Machine-learning estimates, not calculations

crystal, symmetry, case, functional, remark, result
alpha-quartz SiO2, P3221, nearest-neighbour pair of the N_i defect and substitutional Zn on the Si site, estimated HSE06, -, stabilization energy of the pair in Zn_Si(-2) + N_i(-1) → Zn_Si–N_i(-3) -1.53 eV
monoclinic HfO2, P21/c, complex of a Fe_Hf substitution and substitutional N on the O sublattice, surrogate HSE06, -, reaction energy gain for Fe_Hf(+1) + N_O(+4) → Fe_Hf–N_O(+5) 1.18 eV
In2O3, -, "interstitial N in the -1 charge state, bixbyite", ML-predicted HSE06, -, diffusion barrier 1.99 eV
zinc-blende ZnSe, -, Mg-on-Zn substitution as a nearest neighbour of one Te atom in place of a host Se atom, surrogate HSE06, shallow levels aren't counted, (+2/0) level measured from the valence band maximum 0.06 eV
4H-SiC, P63mc, single B atom replacing C and a single N interstitial on neighbouring sites, surrogate HSE06, -, defect-pair binding energy for B_C(-1) + N_i(0) → B_C–N_i(-1) 0.47 eV
α-Al2O3, -, nearest-neighbour configuration of Cu at an interstitial site and one N atom in an interstitial position, surrogate HSE06, -, pair binding energy (Cu_i(+2) + N_i(+1) → Cu_i–N_i(+3)) -0.24 eV
β-Ga2O3, -, Be_Ga-Mo_Ga pair, ML-predicted HSE06, -, binding energy (positive if they attract) (between neutral defects) 2.5 eV
rutile SnO2, P42/mnm, Ca_Sn-Ni_Sn complex, estimated HSE06, -, stabilization energy of the pair in Ca_Sn(+1) + Ni_Sn(0) → Ca_Sn–Ni_Sn(+1) 1.21 eV
wurtzite AlN, P63mc, C_i-N_i complex, ML-HSE06, -, binding energy (positive if they attract) (C_i(0) + N_i(0) → C_i–N_i(0)) 2.58 eV
YF3, -, "+6 state of interstitially diffusing W, orthorhombic", ML-HSE06, -, activation energy for migration 2.44 eV
InGaZnO4, P2/m, "As occupying one O site and Y at a site normally held by Ga side by side, an ordered alloy", ML-estimated HSE06, shallow levels aren't counted, "0/-1 level, VBM-referenced 2.3 eV"
HfSiO4, I41/amd, "Y on Si's site next to interstitial vanadium (V, which isn't a vacancy)", ML-predicted HSE06, -, "association energy (Fermi energy at mid-gap, positive = bound) 1.27 eV"
zinc-blende ZnS, F-43m, Ga on Zn's site next to Y on Zn's site, surrogate HSE06, shallow levels aren't counted, transition level above valence band (+2/0) 2.61 eV
wurtzite GaN, P63mc, Cd substituting for Ga next to a La atom occupying a Ga site, estimated HSE06, -, binding energy (positive if they attract) (Cd_Ga(0) + La_Ga(0) → Cd_Ga–La_Ga(0)) 0.33 eV
Si-I, -, nearest-neighbour pair of an interstitial Co atom and As on the Si sublattice, ML-HSE06, shallow levels aren't counted, ε(+1/0) − E_V 0.85 eV
anatase TiO2, I41/amd, Y substituting for Ti as a nearest neighbour of the C_i defect, surrogate HSE06, -, pair binding energy at total charge +3 0.49 eV